ML-HSE06 + spin-orbit coupling predicts that an In0.0625Ga0.9375As0.4375P0.5625/AlP heterostructure on a (001) GaP0.5625Sb0.4375 substrate (remark: this method failed a lab check) has a hole barrier from the first layer into the second of 0.71 eV.
ML-HSE06 + spin-orbit coupling gives a Ga0.375Al0.625As/In0.125Al0.875As0.9375P0.0625 heterostructure on a (001) GaAs substrate (remark: this method failed a lab check) a hole barrier from the first layer into the second of 0.12 eV.
ML-HSE06 + spin-orbit coupling gives Si0.75Ge0.25/Si on GaAs(001) (remark: this method failed a lab check) a hole barrier from the first layer into the second of 0.13 eV.
ML-HSE06 + spin-orbit coupling predicts that a Ga0.1875Al0.8125Sb/In0.625Al0.375As0.8125Sb0.1875 heterostructure on a (001) AlAs0.25Sb0.75 substrate (remark: this method failed a lab check) has a hole barrier from the first layer into the second of 0.34 eV.
ML-HSE06 + spin-orbit coupling gives In0.125Al0.125Ga0.75N/In0.0625Al0.1875Ga0.75N on GaN(0001) (remark: this method failed a lab check) a hole barrier from the first layer into the second of 0.13 eV.
ML-HSE06 + spin-orbit coupling predicts that a Ge0.9375Si0.0625/Ge0.84375Si0.15625 heterostructure on a (001) Ge substrate (remark: this method failed a lab check) has a hole barrier from the first layer into the second of 0.06 eV.
ML-HSE06 + spin-orbit coupling gives In0.1875Al0.5625Ga0.25As/InAs on GaAs(001) (remark: this method failed a lab check) a hole barrier from the first layer into the second of -0.57 eV.
ML-HSE06 + spin-orbit coupling predicts that In0.75Ga0.25As/In0.75Ga0.25As0.1875P0.8125 on GaSb(001) (remark: this method failed a lab check) has a hole barrier from the first layer into the second of 0.15 eV.
ML-HSE06 + spin-orbit coupling gives a GaSb0.8125As0.1875/InP heterostructure on a (001) GaSb substrate (remark: this method failed a lab check) a hole barrier from the first layer into the second of 0.76 eV.
ML-HSE06 + spin-orbit coupling predicts that In0.25Ga0.75As/Al0.375Ga0.625As0.75Sb0.25 on GaAs(110) (remark: this method failed a lab check) has a hole barrier from the first layer into the second of -0.10 eV.
ML-HSE06 + spin-orbit coupling predicts that an Al0.6875In0.3125Sb/Ga0.625Al0.375Sb heterostructure on a (001) In0.875Al0.125As substrate (remark: this method failed a lab check) has a hole barrier from the first layer into the second of -0.03 eV.
ML-HSE06 + spin-orbit coupling gives Hg0.25Zn0.75Te/In0.375Al0.625Sb on CdSe0.5Te0.5(001) (remark: this method failed a lab check) a hole barrier from the first layer into the second of -0.25 eV.
ML-HSE06 + spin-orbit coupling gives In0.1875Al0.8125As0.5P0.5/AlAs0.9375Sb0.0625 on GaAs(001) (remark: this method failed a lab check) a hole barrier from the first layer into the second of -0.28 eV.
ML-HSE06 + spin-orbit coupling predicts that a Ga0.5Al0.5P/Ga0.4375Al0.5625P heterostructure on a (001) Al0.125Ga0.875P substrate (remark: this method failed a lab check) has a hole barrier from the first layer into the second of 0.04 eV.
ML-HSE06 + spin-orbit coupling predicts that a MgSe0.0625S0.9375/In0.1875Al0.5Ga0.3125As heterostructure on a (001) GaAs substrate (remark: this method failed a lab check) has a hole barrier from the first layer into the second of -2.27 eV.
ML-HSE06 + spin-orbit coupling gives an In0.25Ga0.75As0.1875Sb0.8125/AlAs heterostructure on a (001) InAs substrate (remark: this method failed a lab check) a hole barrier from the first layer into the second of 0.83 eV.